Neural-network predictions (not simulated directly)

- Sc4Mo2O13 [P1]: ML-r2SCAN+U and HSE06 static dielectric constant ε_0 17.5